# A fitted model's guesses

When the LaScO₃/BaSnO₃ interface (substrate: BaTiO₃(001)) is calculated with an ML model of a dielectric-dependent hybrid with spin–orbit coupling (remark: this method failed a lab check), the E_v(LaScO₃) - E_v(BaSnO₃) is 0.67 eV.